{"formula": "RhIn on amorphous HfO2 with 2 O/nm² between them", "xc": "ML-DFT-r2SCAN", "remark": "a learned potential made the glass; this method failed a lab check", "effective work function of the metal on the dielectric [eV]": 4.84}
{"formula": "Ta3Cu on amorphous SiO2", "xc": "ML-DFT-r2SCAN", "remark": "a learned potential made the glass; this method failed a lab check", "effective work function of the metal on the dielectric [eV]": 4.04}
{"formula": "amorphous Al2O3 with a Zr3Ir metal gate, with 2 interfacial O atoms per nm²", "xc": "ML-DFT-r2SCAN", "remark": "a learned potential made the glass; this method failed a lab check", "effective work function of the metal on the dielectric [eV]": 3.64}
{"formula": "crystalline W3Mo on amorphous SiO2", "xc": "ML-DFT-r2SCAN", "remark": "a learned potential made the glass; this method failed a lab check", "effective work function of the metal on the dielectric [eV]": 4.27}
{"formula": "TaZr on amorphous SiO2", "xc": "ML-DFT-r2SCAN", "remark": "a learned potential made the glass; this method failed a lab check", "effective work function of the metal on the dielectric [eV]": 3.72}
{"formula": "amorphous HfSiO4 with a largely disordered Pb metal gate", "xc": "ML-DFT-r2SCAN", "remark": "a learned potential made the glass; this method failed a lab check", "effective work function of the metal on the dielectric [eV]": 4.22}
{"formula": "Fe3Os on amorphous ZrO2", "xc": "ML-DFT-r2SCAN", "remark": "a learned potential made the glass; this method failed a lab check", "effective work function of the metal on the dielectric [eV]": 4.40}
{"formula": "WGe on amorphous ZrO2", "xc": "ML-DFT-r2SCAN", "remark": "a learned potential made the glass; this method failed a lab check", "effective work function of the metal on the dielectric [eV]": 4.25}
{"formula": "amorphous ZrO2 with a Cu3Mo metal gate", "xc": "ML-DFT-r2SCAN", "remark": "a learned potential made the glass; this method failed a lab check", "effective work function of the metal on the dielectric [eV]": 4.04}
{"formula": "amorphous ZrO2 with a ReZr metal gate", "xc": "ML-DFT-r2SCAN", "remark": "a learned potential made the glass; this method failed a lab check", "effective work function of the metal on the dielectric [eV]": 3.71}
{"formula": "amorphous ZrO2 with a crystalline Ti3Ru metal gate", "xc": "ML-DFT-r2SCAN", "remark": "a learned potential made the glass; this method failed a lab check", "effective work function of the metal on the dielectric [eV]": 3.62}
{"formula": "amorphous HfSiO4 with a largely disordered Au3Pb metal gate", "xc": "ML-DFT-r2SCAN", "remark": "a learned potential made the glass; this method failed a lab check", "effective work function of the metal on the dielectric [eV]": 4.60}
{"formula": "crystalline HfTaC2 on amorphous Al2O3 with 7 O/nm² between them", "xc": "ML-DFT-r2SCAN", "remark": "a learned potential made the glass; this method failed a lab check", "effective work function of the metal on the dielectric [eV]": 4.13}
{"formula": "crystalline Ir3Tc on amorphous HfO2 with 2 O/nm² between them", "xc": "ML-DFT-r2SCAN", "remark": "a learned potential made the glass; this method failed a lab check", "effective work function of the metal on the dielectric [eV]": 5.03}
{"formula": "Al3Ta on amorphous Al2O3 with 7 O/nm² between them", "xc": "ML-DFT-r2SCAN", "remark": "a learned potential made the glass; this method failed a lab check", "effective work function of the metal on the dielectric [eV]": 3.55}
{"formula": "amorphous HfSiO4 with a NiMo metal gate", "xc": "ML-DFT-r2SCAN", "remark": "a learned potential made the glass; this method failed a lab check", "effective work function of the metal on the dielectric [eV]": 4.37}
{"formula": "amorphous HfO2 with a crystalline RuW metal gate", "xc": "ML-DFT-r2SCAN", "remark": "a learned potential made the glass; this method failed a lab check", "effective work function of the metal on the dielectric [eV]": 4.22}
{"formula": "amorphous ZrO2 with an InNi metal gate, with 7 interfacial O atoms per nm²", "xc": "ML-DFT-r2SCAN", "remark": "a learned potential made the glass; this method failed a lab check", "effective work function of the metal on the dielectric [eV]": 4.86}
{"formula": "amorphous HfO2 with a crystalline Nb3CN4 metal gate", "xc": "ML-DFT-r2SCAN", "remark": "a learned potential made the glass; this method failed a lab check", "effective work function of the metal on the dielectric [eV]": 4.08}
{"formula": "amorphous HfO2 with a Ru3Tl metal gate", "xc": "ML-DFT-r2SCAN", "remark": "a learned potential made the glass; this method failed a lab check", "effective work function of the metal on the dielectric [eV]": 4.17}
{"formula": "AgIr on amorphous Al2O3", "xc": "ML-DFT-r2SCAN", "remark": "a learned potential made the glass; this method failed a lab check", "effective work function of the metal on the dielectric [eV]": 4.18}
{"formula": "amorphous ZrO2 with a crystalline Nb3Au metal gate, with 7 interfacial O atoms per nm²", "xc": "ML-DFT-r2SCAN", "remark": "a learned potential made the glass; this method failed a lab check", "effective work function of the metal on the dielectric [eV]": 3.95}
{"formula": "amorphous Al2O3 with a Zr3Os metal gate, with 4.5 interfacial O atoms per nm²", "xc": "ML-DFT-r2SCAN", "remark": "a learned potential made the glass; this method failed a lab check", "effective work function of the metal on the dielectric [eV]": 3.62}
{"formula": "amorphous HfO2 with a CrSi3 metal gate, with 2 interfacial O atoms per nm²", "xc": "ML-DFT-r2SCAN", "remark": "a learned potential made the glass; this method failed a lab check", "effective work function of the metal on the dielectric [eV]": 3.99}
{"formula": "Sc3Al on amorphous ZrO2", "xc": "ML-DFT-r2SCAN", "remark": "a learned potential made the glass; this method failed a lab check", "effective work function of the metal on the dielectric [eV]": 3.61}
{"formula": "amorphous Al2O3 with a Tc3Nb metal gate", "xc": "ML-DFT-r2SCAN", "remark": "a learned potential made the glass; this method failed a lab check", "effective work function of the metal on the dielectric [eV]": 4.11}
{"formula": "amorphous SiO2 with a Pb3Zn metal gate", "xc": "ML-DFT-r2SCAN", "remark": "a learned potential made the glass; this method failed a lab check", "effective work function of the metal on the dielectric [eV]": 3.93}
{"formula": "amorphous Al2O3 with a crystalline Y3AlN4 metal gate", "xc": "ML-DFT-r2SCAN", "remark": "a learned potential made the glass; this method failed a lab check", "effective work function of the metal on the dielectric [eV]": 3.58}
{"formula": "amorphous Al2O3 with a crystalline PdW metal gate, with 2 interfacial O atoms per nm²", "xc": "ML-DFT-r2SCAN", "remark": "a learned potential made the glass; this method failed a lab check", "effective work function of the metal on the dielectric [eV]": 4.66}
{"formula": "Pt3Pb on amorphous SiO2", "xc": "ML-DFT-r2SCAN", "remark": "a learned potential made the glass; this method failed a lab check", "effective work function of the metal on the dielectric [eV]": 4.30}
{"formula": "amorphous ZrO2 with a Pb3Sr metal gate", "xc": "ML-DFT-r2SCAN", "remark": "a learned potential made the glass; this method failed a lab check", "effective work function of the metal on the dielectric [eV]": 3.63}
{"formula": "amorphous HfSiO4 with a largely disordered AlPt metal gate", "xc": "ML-DFT-r2SCAN", "remark": "a learned potential made the glass; this method failed a lab check", "effective work function of the metal on the dielectric [eV]": 4.32}